Surrogate-model predictions

A Ni(Hf)-O(i) pair in monoclinic HfO2 in P2_1/c was studied in estimated HSE06, where its pairing energy for Ni(Hf)[3-] + O(i)[2-] ⇌ (Ni(Hf)-O(i))[5-] (isolated defects minus complex) equals -0.59 eV.